Machine-learning estimates, not calculations

surrogate r2SCAN+rVV10 predicts that Ni3P(101) grown on TaO2(100) has a work of separation of 1.63 J/m².

surrogate r2SCAN+rVV10 gives Fm-3m Ni(110) on Pm-3m TmMg(100) a work of separation of 3.88 J/m².

surrogate r2SCAN+rVV10 predicts that CaAgAs(0001) grown on hexagonal CdSe(10-10) has a work of separation of 0.93 J/m².

surrogate r2SCAN+rVV10 gives P4/mbm Ta3B2(100) on Pnma YF3(010) (remark: this method failed a lab check: work of separation) a work of separation of 0.9 J/m².

surrogate r2SCAN+rVV10 gives I41/amd WB(001) on P21/m TaSe3(10-1) a work of separation of 0.84 J/m².

surrogate r2SCAN+rVV10 predicts that CrB4(001) grown on GeSb2Te4(0001) (remark: this method failed a lab check: work of separation) has a work of separation of 0.99 J/m².

surrogate r2SCAN+rVV10 predicts that HfIr3(111) grown on HfS2(0001) (remark: this method failed a lab check: work of separation) has a work of separation of 1.5 J/m².

surrogate r2SCAN+rVV10 predicts that I4/mmm TaNi2(001) on I-4 Cu2ZnSnSe4(001) (remark: this method failed a lab check: work of separation) has a work of separation of 2.68 J/m².